Calculated results with some random noise added

Within approximate HSE, the P_S–V_Mo complex in molybdenite (moly disulfide) (space group P63/mmc, no. 194) (remark: P_S–v_Mo can rearrange into a lower defect) is found to have a binding energy (positive if they attract) (P_S(-1) + v_Mo(-1) → P_S–v_Mo(-2)) of 0.29 eV. Within approximate HSE, the S_O–S_O complex in baddeleyite-type hafnium(IV) oxide (remark: a level of S_O–S_O may be missing) is found to have a binding energy (positive if they attract) (S_O(0) + S_O(+2) → S_O–S_O(+2)) of 1.13 eV.